Output of a DFT surrogate for real and hypothetical materials.

Q: What does ML-DFT (r2SCAN) give for the Nb6C5/InGaP2(001) contact?
A: The interface energy is 0.73 J/m².

Task: estimate the ML-DFT (r2SCAN) result for the (001) surface plane of Nb2PdCu [P4/mmm, No. 123].
Answer: work function 4.50 eV

Q: What does ML-r2SCAN+rVV10 on a learned potential's paths give for V_{S} migration in aluminium sulfide [C2/m, No. 12] (ion charge: -2, path: the easiest)?
A: The migration barrier is 1.39 eV.

Q: What does ML-DFT (r2SCAN) give for Ba3SrCd2Mo2O12 [R3m]?
A: The mean electron mass is 3.0 m_e.

Q: What does ML-r2SCAN with hybrid band edges give for the interface between a-Y0.7Ti0.3ON0.43 and InGaAs2 (remark: a learned potential made the glass; this method failed a lab check)?
A: The electron barrier is 2.06 eV.

Task: estimate the ML-hybrid DFT (HSE06) result for magnesium selenide [F-43m, No. 216].
Answer: electronic permittivity 4.20

Task: estimate the ML-DFT (r2SCAN) result for the (0001) surface plane of Ba6RhS [R-3, No. 148].
Answer: work function 2.56 eV

Q: What does ML-r2SCAN+rVV10 give for P42/mnm RuO2(110) on R-3m YTeF(0001), fit 2 (remark: this method failed a lab check)?
A: The work of separation is 0.86 J/m².